ML-DFT (r2SCAN) predicts that a (100)-oriented surface of C1b MnRhSb has a work function Φ of 4.2 eV. ML-hybrid DFT (HSE06) predicts that ordered Hg₀.₈Mg₀.₂Se [#82] has a predicted E_g of 0.5 eV.